crystal & symmetry & functional & result \\
\hline
tetragonal Ra6Cu3Te4Se2Br3 & I-42d & ML-r2SCAN+rVV10 & valence-band hole effective mass 1.50 m₀ \\
orthorhombic Sr2YCu2CoO7 & Fmmm & ML-r2SCAN+U & valence-band hole effective mass 0.67 m₀ \\
monoclinic ZnSnSbP & Cc & ML-HSE06 with spin-orbit coupling where it matters, averaged at 300 K, over all directions & average effective mass of holes with the HSE06 hybrid functional 0.235 m₀ \\
Rb8Cd3Hg3I20 & I4/mmm & ML-r2SCAN+rVV10 & valence-band hole effective mass 1.42 m₀ \\
Cs3Ca3B12As5 & P-43m & ML-r2SCAN+rVV10 & valence-band hole effective mass 1.29 m₀ \\
tetragonal CdSb2O6 & P4_2/mnm & ML-r2SCAN meta-GGA & valence-band hole effective mass 2.12 m₀ \\
monoclinic BaUO2(PO4)F & Cc & ML-r2SCAN meta-GGA & valence-band hole effective mass 10.3 m₀ \\
trigonal Hg3Ge6Te3O22 & P312 & ML-r2SCAN meta-GGA & valence-band hole effective mass 2.18 m₀ \\
monoclinic NaHfTlBr5Cl & P2_1/c & ML-r2SCAN+rVV10 & valence-band hole effective mass 2.01 m₀ \\
monoclinic Ca2NiTa2O8 & C2/c & ML-r2SCAN+U & valence-band hole effective mass 4.4 m₀ \\
C10H6CuN4NiS4 & P42/mmc & ML-r2SCAN+rVV10 & valence-band hole effective mass 6.2 m₀ \\
monoclinic Sc4Cu2ZnMoO12 & C2/m & ML-r2SCAN meta-GGA & valence-band hole effective mass 4.9 m₀ \\
monoclinic CsNaTl2Cl4 & P2/m & ML-r2SCAN+rVV10 & valence-band hole effective mass 1.41 m₀ \\
monoclinic C10H9ClN2O4 & P2_1 & ML-r2SCAN+rVV10, without spin-orbit coupling, averaged at 300 K, over all directions & mean hole effective mass mh* 9.2 m₀ \\
tetragonal CuZn2AlS4 & I-42m & ML-HSE06 with spin-orbit coupling where it matters, averaged at 300 K, over all directions & average effective mass of holes with the HSE06 hybrid functional 1.38 m₀ \\
monoclinic K3Bi2(VO4)3 & P2_1 & ML-r2SCAN meta-GGA & valence-band hole effective mass 8.5 m₀ \\